PtO (platinous oxide) (space group No. 223)
functional: ML-r²SCAN+U
average volume per atom: 13 A^3/atom